Machine-learning estimates, not calculations

Im-3m W(100)/P6/mmm TaB₂(10-12) interface
functional: estimated r2SCAN+rVV10
interfacial work of separation: 6.43 J/m^2

Cmcm ZrSi₂(021)/P6₂22 NbGe₂(10-11) interface
functional: estimated r2SCAN+rVV10
interfacial work of separation: 2.61 J/m^2

P6₃/m Nb₃S₄(10-10)/Pm-3m LaPb₃(110) interface
functional: estimated r2SCAN+rVV10
interfacial work of separation: 1.59 J/m^2

I4/mmm WSi2(001) on I4/mmm Ba2SnO4(001)
functional: estimated r2SCAN+rVV10
remark: this method failed a lab check: work of separation
interfacial work of separation: 1.14 J/m^2

Pm-3m Ti₃AlN(110)/P-3m1 Zr₅Te₆(10-11) interface
functional: estimated r2SCAN+rVV10
interfacial work of separation: 2.31 J/m^2

Pnnm FeSe₂(010)/R-3m CuInO₂(01-12) interface
functional: estimated r2SCAN+rVV10
interfacial work of separation: 0.56 J/m^2

Fd-3m MgAl2O4(100) on F-43m AlP(110)
functional: estimated r2SCAN+rVV10
interfacial work of separation: 2.43 J/m^2

P6₃/mmc Hf(0001)/Pm-3n Nb₃Sn(100) interface
functional: estimated r2SCAN+rVV10
interfacial work of separation: 3.9 J/m^2